Predictions of a model fitted to DFT for materials that may not exist (not first-principles results):

When SrGe3PdF14 (P3) is calculated with ML-r2SCAN, the ε_inf is 2.29.
We ran ML-HSEsol on WMo3Te8 (P63/mmc) and found that its ε_inf is 14.7.
When RbTi6(CN2)2F21 (Fmm2) is calculated with ML-r²SCANh, the ε_inf is 2.40.
When LaAlS3 (No. 4) is calculated with ML-r²SCAN+U and PBEsol+U, the ε_inf is 5.92.
We ran ML-HSE06 on Th3P4-type Th3Sb4 and found that its ε_inf is 24.9.
When RbLaSi2Te2O12 (No. 147) is calculated with ML-r2SCAN, the optical dielectric constant calculated with r2SCAN is 3.11.
When CsIn5S8 (C2/m) is calculated with ML-HSE06, the ε_inf is 6.01.
We ran ML-r2SCAN on HoBi2S4I (No. 123) and found that its ε_inf is 8.8.
We ran ML-r²SCAN+U and HSE06 on KNaUF6 (No. 147) and found that its ε_inf is 2.19.
We ran ML-r²SCAN+U+rVV10 and HSE06 on CoMnO4·5H2O (No. 2) and found that its ε_inf is 3.07.
When Tb3Si2Se8I (No. 15) is calculated with ML-r2SCAN, the ε_inf is 6.87.
We ran ML-HSE06 on BaTa(PO4)2 (No. 12) and found that its ε_inf is 2.87.
When CsLuF4 (No. 119) is calculated with ML-r2SCAN, the ε_inf is 2.17.
When Tl2SnBr6 (No. 87) is calculated with ML-r2SCAN, the optical dielectric constant calculated with r2SCAN is 4.48.
When Mg3HgTe4 (P-4m2) is calculated with ML-r2SCAN, the optical dielectric constant calculated with r2SCAN is 6.25.
When Ca3SnNb2O9 (No. 194) is calculated with ML-HSE06, the ε_inf is 4.25.
When ZnTa2O6 (zinc tantalate) (No. 14) is calculated with ML-HSE06, on the structure from r²SCAN+U, the ε_inf is 4.63.
When Cs14Sr7C15O44 (No. 36) is calculated with ML-r²SCANh, the ε_inf is 2.44.
We ran ML-HSE06 on Ca2Bi2O5 (No. 2) and found that its ε_inf is 4.14.
When InSnSiN3 (No. 29) is calculated with ML-r2SCAN, the optical dielectric constant calculated with r2SCAN is 6.81.
We ran ML-HSE06 on La2CoCrO6 (No. 14) and found that its ε_inf is 5.50.
We ran ML-HSE06 on ZnFeS2 (No. 115) and found that its ε_inf is 5.79.
When SnGeSi2 (I-42d) is calculated with ML-r2SCAN, the ε_inf is 14.2.
We ran ML-r²SCAN and r²SCAN+rVV10 on Al4SiS8 (No. 216) and found that its ε_inf is 5.95.
We ran ML-r²SCAN+U and HSE06 on Na13Nb4O17 (P-1) and found that its ε_inf is 3.03.
When Tl4PoI2Br3 (No. 4) is calculated with ML-r²SCAN and r²SCAN+rVV10, the ε_inf is 5.90.
We ran ML-r2SCAN on LaMg3N3 (No. 166) and found that its optical dielectric constant calculated with r2SCAN is 6.42.
We ran ML-r2SCAN on K4Cu2SbAs (No. 38) and found that its optical dielectric constant calculated with r2SCAN is 6.15.
We ran ML-HSE06 on Tl6SeI4 (P4/mnc) and found that its ε_inf is 6.92.
When BaNd2S4 (No. 62) is calculated with ML-r2SCAN, the optical dielectric constant calculated with r2SCAN is 5.64.
We ran ML-r2SCAN on BiAlSiO5 (P21/c) and found that its optical dielectric constant calculated with r2SCAN is 3.59.
When CdSnO2(OH)2 (C2/m) is calculated with ML-HSE06, the ε_inf is 3.35.